Estimated by a model fitted to DFT

Hf$_{2}$Te(001) on a BaF$_{2}$(111) substrate by estimated r²SCAN+rVV10 (remark: this method failed a lab check: work of separation) → work of separation 0.64 J/m²
TiRu(110) on a NdGa$_{2}$(0001) substrate by estimated r²SCAN+rVV10 → work of separation 3.29 J/m²
Ba$_{2}$MgWO$_{6}$(110) on a ZnO(11$\bar{2}$0) substrate by estimated r²SCAN+rVV10 → work of separation 0.93 J/m²
ZrN(100) on a V$_{5}$Si$_{3}$(110) substrate by estimated r²SCAN+rVV10 → work of separation 3.68 J/m²